tetragonal SrCa₃Zn₄ (P4/mmm)
functional: ML-r2SCAN meta-GGA
K_0: 34.1 GPa

tetragonal Ca₂ScRh₅B₂ (P4/mbm)
functional: ML-r2SCAN meta-GGA
K_0: 153 GPa

rhombohedral Y₃Hg₂CrS₈ (R3̄m)
functional: ML-r2SCAN meta-GGA
K_0: 70 GPa

monoclinic Sb₃La₂Ag₂ (C2/m)
functional: ML-r2SCAN meta-GGA
K_0: 62 GPa

Na2AgP (Cmcm)
functional: ML-r2SCAN meta-GGA
K_0: 35.0 GPa

triclinic K₃NaBi₈Cl₂₈ (P1̄)
functional: ML-r2SCAN+rVV10
K_0: 18.3 GPa

orthorhombic Zr₃Pt₂Ga₃ (Cmcm)
functional: ML-r2SCAN meta-GGA
K_0: 151 GPa

trigonal ZrGa₂RhSe₂S₃ (P3m1)
functional: ML-r2SCAN meta-GGA
K_0: 32.7 GPa